# A fitted model's guesses for known or invented materials (not calculations)

We ran ML-r2SCAN on Mg2IrSn in P63/mmc and found that its unscreened Drude ħω_p is 4.92 eV.
When Rh2AgZn3 in P4/mmm is calculated with ML-r2SCAN, the stiffness matrix element C66 is 85.8 GPa.
We ran ML-r²SCAN+rVV10 on NaCuCl3 in Amm2 and found that its phonon free energy at 100 K is 24.2 meV per atom.
When Zr15VO32 in P1 is calculated with ML-r2SCAN, the θ_D (from mean phonon frequency) is 718 K.
When RhGaSn in P-62m is calculated with ML-r2SCAN, the imaginary part of the dielectric constant at a wavelength of 633 nm is 16.3.
We ran ML-r2SCAN on NbIn in Cmcm and found that its transverse speed of sound is 2.16 km/s.
When Au24RuP7Te32 in Cm is calculated with ML-r²SCAN+rVV10, the volume is 27.4 A^3/atom.
When CsAu in Pm-3m is calculated with ML-r2SCAN, the integrated intensity of the strongest infrared absorption band is 76 km/mol.
We ran ML-r2SCAN on OCo4Rh in F-43m and found that its imaginary dielectric function ε_2 (interband only) at 1.25 eV is 38.1.
We ran ML-r2SCAN on Ru6CuP4 in R-3m and found that its real part of the dielectric function at 633 nm is 3.5.
We ran ML-HSE06+SOC on the interface of aluminum antimonide with In0.25Ga0.75As0.25P0.25Sb0.5, (001) orientation, at the in-plane lattice constant of InP and found that its predicted band gap E_g of AlSb is 1.08 eV.
We ran ML-r²SCAN+rVV10 shifted to the HSE06 gap on BeCl2 in Ibam and found that its ν_d is 59.1.
We ran ML-r2SCAN on the neutral point defect V_Mg in BaMgGe3Pt3 in Pnma and found that its change in total supercell magnetisation on introducing a vacancy is 0.000 μ_B.
We ran ML-r2SCAN on Eu2Rh4Zn5 in Fmmm and found that its plasma frequency along the direction where it is lowest is 1.90 eV.
When RbH2Br3O9 in C2/m is calculated with ML-r2SCAN, the predicted direct band gap deformation potential ∂E_g,dir/∂ln V is 0.69 eV.
We ran ML-r²SCAN+SOC on InGeSe3 in P-31m and found that its r2SCAN band gap with spin-orbit coupling is 1.03 eV.